Al2MgTe4 (P-42m), 300 K by ML-r2SCAN+rVV10 -> tunnelling percent of conductivity 0.9
Ga2MgC2 (Cmce), 300 K by ML-r2SCAN -> tunnelling percent of conductivity 4.1
MgLi2Na4O4 (R3c), 300 K by ML-r2SCAN -> tunnelling percent of conductivity 25.6
Cs3SbSe3 (P213), 300 K by ML-r2SCAN+rVV10 -> tunnelling percent of conductivity 42.2
thulium manganite (C2/c), 300 K by ML-r2SCAN+U -> tunnelling percent of conductivity 9.7
LiTi(CO3)(PO4) (P-1), at 300 K by ML-r2SCAN -> tunnelling percent of conductivity 22.6
CuSc2O4 (P21/m), at 300 K by ML-r2SCAN -> tunnelling percent of conductivity 6.9
Y2CuO4 (P4/ncc), at 300 K by ML-r2SCAN -> tunnelling percent of conductivity 9.1
CuLa3O6 (P2/m), 300 K by ML-r2SCAN -> tunnelling percent of conductivity 6.7
Tl2KBSe3 (P21/m), 300 K by ML-r2SCAN -> tunnelling percent of conductivity 35.5
In2BaTe2Se2 (F222), 300 K by ML-r2SCAN+rVV10 -> tunnelling percent of conductivity 7.6
Nb3CuO8 (P21/c), 300 K by ML-r2SCAN -> tunnelling percent of conductivity 33.4